According to ML-r²SCAN+rVV10 with HSE06 band edges, the LaGa2 (0001)/InP (110) contact (remark: this method failed a lab check) has an electron barrier of 0.32 eV.

At the ML-HSE06 + spin-orbit coupling level, InAs0.4375P0.5625/InP on MgS0.1875Se0.8125(110) (remark: this method failed a lab check) shows an electron barrier from the first layer into the second of 0.16 eV.

At the ML-r²SCAN+rVV10 with HSE06 band edges level, I-42d ZnSnP2(110) on Pbam PbZrO3(001) shows a valence offset (film less substrate) of 1.52 eV.

At the ML-hybrid DFT (HSE06) level, Br4MoO2Tl2 [C2/m] shows an estimated band gap of 1.77 eV.

At the ML-r²SCAN+rVV10 level, a-Hf0.68La0.27Al0.05O0.41N0.95 (remark: a learned potential made the glass) shows a formation energy of -2.28 eV/atom.

According to ML-DFT (r2SCAN), HfPd3 on AlGaAs2(110) has an interface energy of 1.10 J/m².

According to ML-DFT (r2SCAN), a (2 1 1)-oriented surface of yttrium antimonide Y3Sb4 [P4/mmm] has a surface energy of 0.70 J/m².

At the ML-r²SCAN with HSE06 band edges level, Ge (111) contacted by La2Ni3 (remark: this method failed a lab check) shows an electron barrier of 0.49 eV.

At the ML-r²SCAN+rVV10 with HSE06 band edges level, the Na (100)/MgBr2 (0001) contact (remark: this method failed a lab check) shows an electron barrier of 0.10 eV.

At the ML-DFT (r2SCAN) level, the Tc-Os-Al compound Tc4Os3Al [P-6m2] shows an estimated band gap of 0.00 eV.

At the ML-DFT (r2SCAN) level, Ba17O42Sb8Tc2 [Cm] shows a formation energy of -2.43 eV per atom.

According to ML-DFT (r2SCAN), a (1 0 3)-oriented surface of La-Ir-In compound LaIr2In2 [I4/mmm] has a work function of 3.94 eV.

According to ML-r²SCAN+rVV10 with HSE06 band edges, Fd-3m LaRu2(110) on Pm-3m BaSnO3(100) (remark: this method failed a lab check) has an electron barrier of -0.67 eV.

At the ML-r²SCAN+rVV10 with HSE06 band edges level, the Au (111)/SrO (110) (rock salt type) interface shows an electron barrier of 2.49 eV.

At the ML-DFT (r2SCAN) level, the Sc-Ru-Zn compound Sc2Ru3Zn [P63/mmc] shows a bulk modulus of 168 GPa.

At the ML-r²SCAN+rVV10 level, Na2Sr3P4 [P21/c] shows a bulk modulus of 44.1 GPa.

According to ML-DFT (r2SCAN), MnCo2In8 [C2/m] has a bulk modulus of 63 GPa.

At the ML-DFT (r2SCAN) level, Cu and Y on each other's sites in YCu3Al2 [P6/mmm] (charge: 0) shows an energy to exchange two nearby atoms of 3.03 eV.

At the ML-r²SCAN+rVV10 level, the Co (0001)/Ta-terminated Ta2N (0001) (ε-Fe2N type) interface (remark: this method failed a lab check) shows a work of separation of 5.52 J/m².

At the ML-HSE06 + spin-orbit coupling level, the Al0.0625Ga0.9375P0.5Sb0.5/ZnS1−xTex (x = 0.3125) heterojunction, (110) orientation, at the in-plane lattice constant of Zn0.5Mg0.5S (remark: this method failed a lab check) shows a hole barrier from the first layer into the second of 1.07 eV.

At the ML-r²SCAN with HSE06 band edges level, SiGe (001) contacted by Rh2Si (remark: this method failed a lab check) shows an electron barrier of 0.75 eV.

According to ML-DFT (r2SCAN), a (1 0 3)-oriented surface of CLaSi2V2 [P4/mmm] has a work function of 3.70 eV.

According to ML-DFT (r2SCAN), a solid solution of iodine in platinum at a temperature of 400 K has a free energy of segregation to grain boundaries of -1.11 eV.

At the ML-DFT (r2SCAN) level, V3Bi2PO11 [Amm2] shows a hole mass of 3.3 m_e.